Rough figures, taken from calculations and perturbed at random

wurtzite GaN (P63mc), nearest-neighbour configuration of a single S atom replacing N and the Ca-on-Ga substitution by approximate HSE06 → binding energy of the neutral pair 2.82 eV
beta-Ga2O3 (C2/m), Ge atom occupying a Ga site next to Hf substituting for Ga by approximate HSE06 → binding energy, neutral complex from neutral partners -0.5 eV
HfO2 (Pca21), nearest-neighbour configuration of Sc on the Hf sublattice and a single Y atom replacing Hf by approximate HSE06 → energy gain upon Sc_Hf(-1) + Y_Hf(-1) → Sc_Hf–Y_Hf(-2) -0.51 eV
h-BN, H interstitial beside C on the B site by approximate HSE06 → binding energy (attraction positive) for C_B(+1) + H_i(+1) → C_B–H_i(+2) -0.8 eV
wurtzite BeO, vacancy on the Be site by approximate HSE06 → (0/-1) level measured from the valence band maximum 1.48 eV
hexagonal La2O3 (P-3m1), complex of F on the O sublattice and Ge occupying one La site at nearest-neighbour separation by approximate HSE06 → binding energy when E_F lies at the conduction band's bottom 1.82 eV
zinc-blende GaAs, Be in place of one Ga atom next to O in place of one As atom by approximate HSE06 → binding energy (positive if they attract) (Be_Ga(-1) + O_As(+1) → Be_Ga–O_As(0)) 0.33 eV
HfZrO4 (Pc), La_Zr-Y_Hf pair, an ordered alloy by approximate HSE06 → binding energy for La_Zr(-1) + Y_Hf(-1) → La_Zr–Y_Hf(-2) -0.25 eV
zinc-blende ZnSe (F-43m), In_Zn-Li_Zn complex by approximate HSE06 → binding energy (positive if they attract) (between neutral defects) 2.85 eV
w-AlN, vacant nitrogen site beside oxygen substituting for nitrogen by approximate HSE06 → binding energy (positive if they attract) (O_N(0) + v_N(-1) → O_N–v_N(-1)) 1.91 eV
fcc Cu, N(i) by approximate r2SCAN → migration barrier (in all three dimensions) 0.5 eV
diamond (C), nearest-neighbour configuration of a single P atom replacing C and S on the C sublattice by approximate HSE06 → ε(+1/-1) − E_V 4.04 eV
α-quartz SiO2, P on Si's site next to a vacancy of O by approximate HSE06 (remark: P_Si–v_O(+3) may not be converged; the host may rearrange around P_Si–v_O(+2)) → charge transition level (+3/+2) below the conduction band minimum 6.75 eV
BAs, interstitial In [+1], zinc-blende by approximate r2SCAN (remark: In r2SCAN another form that isn't compact lies up to 0.4 eV below the one that the barrier counts from) → migration barrier (at least along [1 0 0]) 2.6 eV
SnO (P4/nmm), interstitial germanium diffusion, tetragonal, charge +2 by approximate r2SCAN → rate-limiting migration barrier (within the (0 0 1) plane) 0.28 eV
zinc-blende ZnTe, interstitial H and the V_Te defect side by side by approximate HSE06 (remark: v_Te–H_i can rearrange into a lower defect; v_Te can rearrange into a lower defect) → binding energy (positive if they attract) (v_Te(0) + H_i(+1) → v_Te–H_i(+1)) 1.7 eV
bixbyite In2O3 (Ia-3), first-neighbour pair formed by a single W atom replacing In and N at a site normally held by O by approximate HSE06 (remark: the host may rearrange around N_O–W_In(+5); N_O–W_In(+5) may not be converged) → transition level above valence band (+5/+4) 0.06 eV
silicon, carbon atom occupying a silicon site paired with substitutional antimony on the silicon sublattice by approximate HSE06 → neutral complex dissociation energy 0.21 eV
ZrSiO4 (I41/amd), interstitial H diffusion, zircon-type, charge -1 by approximate r2SCAN → migration energy (in all three dimensions) 0.4 eV
zinc-blende GaSb, first-neighbour pair formed by a single H interstitial and Te substituting for Sb by approximate HSE06 (remark: the host may rearrange around Te_Sb–H_i(0); the host may rearrange around H_i(-1)) → energy lowering upon pairing, Te_Sb(+1) + H_i(-1) → Te_Sb–H_i(0) 0.47 eV
monoclinic ZrO2 (P21/c), nearest-neighbor pair of a vacant zirconium site and niobium in place of one zirconium atom by approximate HSE06 (remark: the host may rearrange around Nb_Zr–v_Zr(+1); the host may rearrange around Nb_Zr–v_Zr(0)) → +1/0 level, VBM-referenced 1.53 eV
sinoite (Si2N2O), complex of a vacant O site and a vacancy on the Si sublattice at nearest-neighbour separation by approximate HSE06 (remark: the host may rearrange around v_O–v_Si(+2); a lower state of v_O–v_Si(+2) may be missing; v_Si can rearrange into a lower defect) → binding energy (positive if they attract) (v_O(+2) + v_Si(0) → v_O–v_Si(+2)) 4.32 eV
rhombohedral LaAlO3, empty O lattice site with an interstitial H atom as its nearest neighbour by approximate HSE06 (remark: the atom fills the vacancy) → neutral binding energy 3.82 eV
diamond-cubic Ge (Fd-3m), first-neighbour pair formed by a single Ge vacancy and substitutional As on the Ge site by approximate HSE06 → binding energy of the -3 complex 1.22 eV